Formula & Theory & Remark & Valence offset (film less substrate) [eV] \\
\hline
triclinic HfZrO$_4$(110) [baddeleyite (110)] deposited on Al$_4$C$_3$(0001) & ML-r²SCAN+rVV10 with HSE06 band edges & - & -2.80 \\
SiGe(110) deposited on Bi$_2$Se$_3$(0001) & ML-r²SCAN+rVV10 with HSE06 band edges & - & 0.64 \\
SiC$_2$N$_4$(110) deposited on Ca$_3$BN$_3$(110) & ML-r²SCAN+rVV10 with HSE06 band edges & - & -2.92 \\
P-3m1 SnS2(0001) on Cmce Bi2TeO6(010) & ML-r²SCAN+rVV10 with HSE06 band edges & - & 0.28 \\
RbTmO$_2$(10$\bar{1}$1) deposited on SrTiN$_2$(001) & ML-r²SCAN+rVV10 with HSE06 band edges & 4f levels left out & -3.15 \\
AgLaOS(001) deposited on tetragonal BaTiO$_3$(110) & ML-r²SCAN+rVV10 with HSE06 band edges & - & 2.15 \\
Na$_2$HgO$_2$(001) deposited on GaSb(110) & ML-r²SCAN+rVV10 with HSE06 band edges & - & -0.60 \\
NbBO$_4$(110) deposited on cubic B(100) & ML-r²SCAN+rVV10 with HSE06 band edges & - & -3.18 \\
As$_2$Se$_3$(010) deposited on KHgF$_3$(100) & ML-r²SCAN+rVV10 with HSE06 band edges & - & 0.49 \\
Te$_2$O$_5$(001) deposited on GdGaO$_3$(001), fit 2 & ML-r²SCAN+rVV10 with HSE06 band edges & 4f levels left out & -0.15 \\
Bi$_2$Al$_4$O$_9$(001) deposited on PbS(110) & ML-r²SCAN+rVV10 with HSE06 band edges & - & -2.12 \\
Pnma Sb2S3(100) on Fm-3m LuN(100) & ML-r²SCAN+rVV10 with HSE06 band edges & - & -1.14 \\